| crystal | space group | system | method | result |
|---|---|---|---|---|
| Y4Zn4Te2Se5S3 | P-43m | - | ML-r²SCAN | maximum longitudinal g coefficient 17 mV m/N |
| MgNiIn4 | P4/mmm | - | ML-r2SCAN+rVV10 | DOS at EF with SOC 0.378 per eV per atom |
| CoIn2Si2 | C2/m | - | ML-r²SCAN | width of the hyperbolic region 0.000 eV |
| Ca2Bi2O2S3 | C2/m | at 300 K | ML-r2SCAN+rVV10 | phonon thermal conductivity 2.05 W/(m·K) |
| PdMg2Au | I4/mmm | - | ML-r²SCAN | plasmonic FOM (−Re ε/Im ε) at 633 nm 1.75 |
| ScMgRu6 | P4/mmm | - | ML-r²SCAN | ε2^inter(5 eV) 7.98 |
| Be(SThN)2 | C2 | - | ML-r2SCAN+rVV10 | mass per unit volume 7.86 g/cc |
| FrSeO2F | P21/m | - | ML-r²SCAN | energy offset between the first and second valence bands 0.009 eV |